Estimates for ideal, clean interfaces

| Crystal | Functional | Remark | Interfacial work of separation [J m⁻²] |
|---|---|---|---|
| I41/amd In2S3 (001) covered by Fm-3m LaBi (100) | surrogate r2SCAN+rVV10 | this method failed a lab check: work of separation | 0.72 |
| Fm-3m Pd(111) on P-3m1 Sb2Te(0001) | surrogate r2SCAN+rVV10 | - | 2.21 |
| Ca (001)/N-terminated Ta2N (0001) (ε-Fe2N structure) | surrogate r2SCAN+rVV10 | this method has passed no lab check, and failed one on pairs that react | 2.48 |
| Fm-3m Cu(110) on P-31m Ta2N(10-10) | surrogate r2SCAN+rVV10 | - | 3.28 |
| Pm-3m MgAu (111) covered by Pm-3m SrTl (100) | surrogate r2SCAN+rVV10 | - | 1.88 |
| R-3m KErTe2 (10-14) covered by R-3m SrCN2 (01-12) | surrogate r2SCAN+rVV10 | - | 0.48 |
| Pm-3m TmMg (100) covered by P6222 NbSi2 (10-11) | surrogate r2SCAN+rVV10 | - | 3.34 |
| P212121 BaSiO3 (001) covered by P3121 IrGe4 (0001) | surrogate r2SCAN+rVV10 | this method failed a lab check: work of separation | 0.74 |
| R-3m RbTbS2 (10-14) covered by I4/mmm ZrAl3 (101) | surrogate r2SCAN+rVV10 | this method failed a lab check: work of separation | 1.07 |
| Fm-3m MgO (100) covered by P4/mmm TiAl (110) | surrogate r2SCAN+rVV10 | this method failed a lab check: work of separation | 0.66 |
| I41/a SrMoO4 (112) covered by P6/mmm Li3N (10-10) | surrogate r2SCAN+rVV10 | - | 0.72 |
| Pbcn W2C(101) on P42/mnm Ti2N(111) | surrogate r2SCAN+rVV10 | - | 4.37 |
| Cmcm Sr3Sn2O7 (100) covered by F-43m TiPtGe (110) | surrogate r2SCAN+rVV10 | - | 1.56 |
| Fd-3m LaRh2 (111) covered by Im-3m Li (110) | surrogate r2SCAN+rVV10 | - | 1.75 |
| Cmcm Pd3Te2(010) on I41/amd ScVO4(100) | surrogate r2SCAN+rVV10 | this method failed a lab check: work of separation | 0.6 |
| I-42d CuInSe2 (110) covered by P63/mmc Cd (0001) | surrogate r2SCAN+rVV10 | this method failed a lab check: work of separation | 0.58 |
| I4/mmm Bi2O2Se (112) covered by P63/mmc InSe (0001) | surrogate r2SCAN+rVV10 | - | 0.32 |
| I4/mmm MoSi2 (001) covered by Fm-3m ScS (100) | surrogate r2SCAN+rVV10 | - | 1.96 |
| Pnma Mg2SiO4 (100) covered by Imma BaAg2 (011) | surrogate r2SCAN+rVV10 | this method failed a lab check: work of separation | 1.36 |
| R-3m KLaTe2 (0001) covered by R32 Ni3S2 (10-11) | surrogate r2SCAN+rVV10 | this method failed a lab check: work of separation | 0.29 |
| P63/mmc WSe2 (0001) covered by Pbcn MgNb2O6 (100) | surrogate r2SCAN+rVV10 | - | 0.4 |
| I-42m NiSi3P4 (102) covered by Im-3m Fe (110) | surrogate r2SCAN+rVV10 | this method failed a lab check: work of separation | 3.54 |
| P42/mnm MoO2 (101) covered by Pm-3m LaSn3 (111) | surrogate r2SCAN+rVV10 | - | 1.43 |
| Sc(0001) on TiSi(210) (FeB structure) | surrogate r2SCAN+rVV10 | this method has passed no lab check, and failed one on pairs that react | 3.03 |
| I-4 Cu2ZnGeTe4 (001) covered by Pnma TiB (001) | surrogate r2SCAN+rVV10 | this method failed a lab check: work of separation | 2.83 |
| Pna21 MgSiN2(100) on Pnma Sr2Si(010) | surrogate r2SCAN+rVV10 | - | 1.73 |
| Fm-3m HgF2 (110) covered by Pnnm FeSe2 (101) | surrogate r2SCAN+rVV10 | - | 1.14 |
| P4/mmm TiAl(110) on F-43m ZnSe(110) | surrogate r2SCAN+rVV10 | this method failed a lab check: work of separation | 1.34 |
| Pnma ZrGe (001) covered by P21/m NbSe3 (10-1) | surrogate r2SCAN+rVV10 | - | 0.83 |
| P42/mnm SnO2 (100) covered by Ccce AuSn4 (010) | surrogate r2SCAN+rVV10 | this method failed a lab check: work of separation | 0.77 |
| Cmcm Zr3AlN (001) covered by Cmcm ZrTe5 (010) | surrogate r2SCAN+rVV10 | - | 1.53 |
| Pd (111)/GaN (11−20) (wurtzite structure) | surrogate r2SCAN+rVV10 | this method failed its lab check | 2.26 |